Q: What does ML-r2SCAN give for Y2B (C2/m)?
A: The bulk over shear modulus is 1.56.

Task: estimate the ML-r2SCAN result for Sr2ScGaS5 (Cmc2_1).
Answer: mean phonon frequency 196 cm-1

Task: estimate the ML-r2SCAN+rVV10 shifted to the HSE06 gap result for K7Rb9Cr7Pd2S31 (P1).
Answer: birefringence at long wavelengths 0.186

Task: estimate the ML-r2SCAN + spin-orbit coupling result for K6MgCl8 (Cmce).
Answer: valence spin splitting coefficient α 0.0000 eV Å

Task: estimate the ML-r2SCAN+rVV10 result for LiCdSbPb3S3 (Pmc2_1).
Answer: magnetic moment 0.000 μB per atom

Task: estimate the ML-r2SCAN+rVV10 result for La4Pd (I4/mmm).
Answer: interband ε2 (0.5 eV) 66

Q: What does ML-r2SCAN+rVV10 give for the Pt(111)/Fe2P-type Pd2Si(10−11) interface (remark: this method failed a lab check)?
A: The work of adhesion (at most twice the metal's surface energy) is 3.33 J/m².

Q: What does ML-r2SCAN give for BaRh3 (Pmmn)?
A: The least unscreened plasma energy over polarisations is 1.12 eV.